ML estimates for possibly hypothetical materials (not calculations)

When crystalline ScTaC<sub>2</sub> on top of amorphous HfO<sub>2</sub>, with 2 interfacial O atoms per nm² is calculated with ML-r2SCAN meta-GGA (remark: a learned potential made the glass; this method failed a lab check), the effective work function is 3.88 eV.

We ran ML-r²SCAN+U on a (010)-oriented Sr<sub>3</sub>Mg<sub>5</sub>Mn<sub>8</sub>O<sub>24</sub> surface (No. 26) and found that its ionization energy is 5.79 eV.

We ran ML-r²SCAN+rVV10 with HSE06 band edges on Pn-3m Cu2O(110) on C2/m Y2Si2O7(110) and found that its valence offset (film less substrate) is 3.10 eV.

We ran ML-HSE06 + SOC on the interface of Si<sub>0.6875</sub>Ge<sub>0.1875</sub>Sn<sub>0.125</sub> with Al<sub>0.6875</sub>Ga<sub>0.3125</sub>As, coherently strained to (001)-oriented Ge (remark: this method failed a lab check) and found that its electron barrier from the first layer into the second is 0.41 eV.

When a (211)-oriented Tb<sub>6</sub>ThSe<sub>8</sub> surface (No. 225) is calculated with ML-r²SCAN+rVV10, the work function is 2.96 eV.

We ran ML-r2SCAN meta-GGA on non-crystalline W<sub>57</sub>N<sub>27</sub>Ni<sub>16</sub> (remark: a learned potential made the glass) and found that its density is 15.34 g/cm³.

We ran ML-HSE06 hybrid DFT on Sr<sub>4</sub>ZrCSi<sub>2</sub>O<sub>12</sub> (No. 154) and found that its predicted band gap is 5.72 eV.

When Li incorporated on the Hg sublattice (Li<sub>Hg</sub>) in Cu<sub>2</sub>HgSiTe<sub>2</sub>S<sub>2</sub> (No. 5) (growth conditions most conducive to defect formation) is calculated with ML-r²SCAN with HSE06 band edges (remark: further charges may be stable), the formation energy with Fermi level in mid gap is 0.09 eV.

We ran ML-r2SCAN meta-GGA on KB<sub>2</sub>IrF<sub>8</sub> (No. 62) and found that its electron effective mass is 13.8 electron masses.

When the interface of MgS<sub>0.4375</sub>Te<sub>0.5625</sub> with In<sub>0.25</sub>Ga<sub>0.75</sub>Sb, coherently strained to (001)-oriented In<sub>0.3125</sub>Ga<sub>0.6875</sub>Sb is calculated with ML-HSE06 + SOC (remark: this method failed a lab check), the hole barrier from the first layer into the second is -1.58 eV.

We ran ML-HSE06 hybrid DFT on Au incorporated on the Ga sublattice (Au<sub>Ga</sub>) in MgIn<sub>4</sub>Ga<sub>4</sub>Se<sub>13</sub> (No. 44) (remark: further charges may be stable) and found that its transition level above valence band (+1/0) is 0.19 eV.

We ran ML-HSE06 hybrid DFT on P incorporated on the S sublattice (P<sub>S</sub>) in germanium(IV) sulfide (GeS<sub>2</sub>) (No. 122) (remark: further charges may be stable) and found that its transition level above valence band (0/-1) is 1.90 eV.